According to ML-r2SCAN with HSE06's shift, amorphous Ga9Te53Se38 (remark: a learned potential made the glass; this method failed a lab check) has an estimated Tauc optical gap of 0.7 eV.

At the ML-r2SCAN with HSE06's shift level, amorphous TiSe4 (remark: a learned potential made the glass; this method failed a lab check) shows an estimated Tauc optical gap of 1.4 eV.

At the ML-r2SCAN with HSE06's shift level, amorphous germanium-arsenic-sulfur (24 at.% Ge, 29 at.% As and 47 at.% S) (remark: a learned potential made the glass; this method failed a lab check) shows an estimated Tauc optical gap of 1.6 eV.

At the ML-r2SCAN with HSE06's shift level, amorphous silicon-phosphorus-tellurium-sulfur (18 at.% Si, 10 at.% P, 53 at.% Te and 19 at.% S) (remark: a learned potential made the glass; this method failed a lab check) shows an estimated Tauc optical gap of 0.9 eV.

According to ML-r2SCAN with HSE06's shift, amorphous bismuth-tellurium-selenium (12 at.% Bi, 60 at.% Te and 28 at.% Se) (remark: a learned potential made the glass; this method failed a lab check) has an estimated Tauc optical gap of 0.7 eV.

According to ML-r2SCAN with HSE06's shift, amorphous silicon-arsenic-tellurium (8 at.% Si, 28 at.% As and 64 at.% Te) (remark: a learned potential made the glass; this method failed a lab check) has an estimated Tauc optical gap of 0.8 eV.

At the ML-r2SCAN with HSE06's shift level, amorphous Zr71Y29 oxynitride with 20% N (remark: a learned potential made the glass; this method failed a lab check) shows an estimated Tauc optical gap of 3.6 eV.

At the ML-r2SCAN with HSE06's shift level, amorphous strontium-lead-selenium (54 at.% Sr, 20 at.% Pb and 26 at.% Se) (remark: a learned potential made the glass; this method failed a lab check) shows an estimated Tauc optical gap of 1.6 eV.

At the ML-r2SCAN with HSE06's shift level, amorphous Hf14.9B11.1Mg6.5Ti5.7O56.9N4.9 (remark: a learned potential made the glass; this method failed a lab check) shows an estimated Tauc optical gap of 4.0 eV.

According to ML-r2SCAN with HSE06's shift, amorphous Ta46Si41Al13 oxide (remark: a learned potential made the glass; this method failed a lab check) has an estimated Tauc optical gap of 5.0 eV.

According to ML-r2SCAN with HSE06's shift, amorphous Si19.1B7.7P6.7O66.5 (remark: a learned potential made the glass; this method failed a lab check) has an estimated Tauc optical gap of 7.9 eV.

At the ML-r2SCAN with HSE06's shift level, amorphous As19Sn5Se42Te34 (remark: a learned potential made the glass; this method failed a lab check) shows an estimated Tauc optical gap of 0.9 eV.

According to ML-r2SCAN with HSE06's shift, amorphous Ge28Se64Te8 (remark: a learned potential made the glass; this method failed a lab check) has an estimated Tauc optical gap of 1.5 eV.

According to ML-r2SCAN with HSE06's shift, amorphous Y29.4Pb13.2O57.4 (remark: a learned potential made the glass; this method failed a lab check) has an estimated Tauc optical gap of 3.1 eV.

At the ML-r2SCAN with HSE06's shift level, amorphous Si79Ni21 oxynitride with 48% N (remark: a learned potential made the glass; this method failed a lab check) shows an estimated Tauc optical gap of 4.0 eV.

According to ML-r2SCAN with HSE06's shift, amorphous aluminum-titanium-selenium (61 at.% Al, 26 at.% Ti and 13 at.% Se) (remark: a learned potential made the glass; this method failed a lab check) has an estimated Tauc optical gap of 2.5 eV.